Surrogate-model predictions

Pd(111) on top of monazite-structured LaPO<sub>4</sub>(010) by ML-estimated r2SCAN+rVV10 (remark: this method failed a lab check: a work of adhesion's change between two substrates) → work of interfacial separation per unit area 0.73 J/m²
Im-3m V(110) on Fd-3m Si(100) by ML-estimated r2SCAN+rVV10 (remark: this method failed a lab check: work of separation) → interface separation energy 3.48 J/m²